Machine-learning estimates, not calculations

1. silicon (Si), Pt_{Si}–Mn_{i} complex: surrogate HSE (remark: shallow levels aren't counted) E(1+/2+) - E_VBM 0.04 eV
2. wurtzite ZnO (space group P63mc), Be on Zn's site next to interstitial vanadium (V, which isn't a vacancy): ML-estimated HSE (remark: shallow levels aren't counted) E(2+/3+) - E_VBM 1.37 eV
3. m-zirconium dioxide, Ta_{Zr}–Ta_{Zr} complex: surrogate HSE (remark: shallow levels aren't counted) E(0/1+) - E_VBM 4.52 eV
4. β-silicon nitride, Ca_{Si}–Na_{Si} complex: ML-predicted HSE (remark: shallow levels aren't counted) E(4-/3-) - E_VBM 3.22 eV
5. α-aluminum oxide (space group R-3c), Li_{Al}–Li_{Al} complex: ML-estimated HSE (remark: shallow levels aren't counted) E(4-/3-) - E_VBM 3.07 eV
6. tungstenite (tungsten disulfide) (space group P6_3/mmc), Cl_{S}–V_{W} complex: ML-predicted HSE (remark: shallow levels aren't counted) E(2-/1-) - E_VBM 0.95 eV
7. ceria (cerium dioxide), Re_{Ce}–Sc_{Ce} complex: ML-estimated HSE (remark: shallow levels aren't counted) E(3-/2-) - E_VBM 3.48 eV
8. anatase (titanium dioxide), Al_{Ti}–C_{i} complex: ML-predicted HSE (remark: shallow levels aren't counted) E(1-/0) - E_VBM 3.65 eV
9. gallium nitride (GaN), Ca_{Ga}–W_{Ga} complex: ML-predicted HSE (remark: shallow levels aren't counted) E(0/1+) - E_VBM 2.38 eV
10. fluorite calcium fluoride, Y_{Ca}–V_{F} complex: ML-HSE (remark: shallow levels aren't counted) E(1+/2+) - E_VBM 6.73 eV
11. monoclinic hafnia, Re_{Hf}–Cu_{i} complex: ML-HSE (remark: shallow levels aren't counted) E(3+/4+) - E_VBM 1.87 eV
12. monoclinic gallium(III) oxide, Be_{Ga}–Be_{i} complex: ML-predicted HSE (remark: shallow levels aren't counted) E(1+/2+) - E_VBM 0.09 eV
13. α-quartz silica (space group P3_221), complex formed by an interstitial vanadium atom and an interstitial vanadium atom: ML-estimated HSE (remark: shallow levels aren't counted) E(1+/2+) - E_VBM 3.89 eV
14. 4H-silicon carbide, B_{C}–Mg_{Si} complex: estimated HSE (remark: shallow levels aren't counted) E(1-/0) - E_VBM 0.86 eV